Surrogate-model predictions for real and hypothetical materials (not simulated directly):

ML-DFT (r2SCAN) run on CdIn2TiP4 (R3m), temperature: 300 finished: lattice contribution to the thermal conductivity at 300 K (directional average, single isotope per element, r2SCAN + BTE) = 9 W/mK
ML-DFT (r2SCAN) run on Ho6Ni13Ga3 (Cmcm) finished: plasma frequency ω_p = 2.1 eV
ML-HSE06 + SOC run on Zn₀.₇₅Mg₀.₂₅Se/In₀.₁₂₅Al₀.₈₇₅As₀.₃₁₂₅P₀.₆₈₇₅ interface on a (001) In₀.₃₁₂₅Al₀.₆₈₇₅P substrate (remark: this method failed a lab check) finished: electron barrier from Zn₀.₇₅Mg₀.₂₅Se into In₀.₁₂₅Al₀.₈₇₅As₀.₃₁₂₅P₀.₆₈₇₅ = -0.1 eV
ML-DFT (r2SCAN) run on LaGa2 on Ga2AsSb(001) finished: interfacial energy = 0.1 J/m²
ML-DFT (r2SCAN) run on Mg2Tl2ZrSe5 (C2/m), at 300 K finished: k_L (no isotope scattering) = 0.7 W/mK
ML-DFT (r2SCAN) run on triclinic C₁₃H₁₄OS (P1̄, triclinic) finished: r2SCAN high-frequency relative permittivity = 3.0
ML-r2SCAN+rVV10 run on bilayer Sn₂NS₂ (remark: this method failed a lab check) finished: ideal work of separation = 0.32 J/m²
ML-r2SCAN+rVV10 with HSE06 band edges run on cubic GaN(110)/CaO(100) heterointerface finished: hole barrier from GaN into CaO = 0.7 eV